Estimates for ideal, clean interfaces

Al(111) on top of wolframite-structured InTaO<sub>4</sub>(−111) / surrogate r²SCAN+rVV10 (remark: this method failed a lab check: a work of adhesion's change between two substrates) / W<sub>sep</sub>: 1.44 J m-2
Sr<sub>4</sub>P<sub>2</sub>O(110) deposited on Cu<sub>2</sub>MgSiSe<sub>4</sub>(010) / surrogate r²SCAN+rVV10 / W<sub>sep</sub>: 0.56 J m-2
HfC(100) deposited on IrO<sub>2</sub>(100) / surrogate r²SCAN+rVV10 / W<sub>sep</sub>: 2.56 J m-2
Zn<sub>3</sub>P<sub>2</sub>(100) deposited on K<sub>2</sub>Se(110) / surrogate r²SCAN+rVV10 / W<sub>sep</sub>: 0.78 J m-2